# Estimates from a network trained on simulations for possibly hypothetical materials

ML-r2SCAN predicts that the (001) facet of monoclinic BaPtP (P2₁/c) has a work function of 2.83 eV.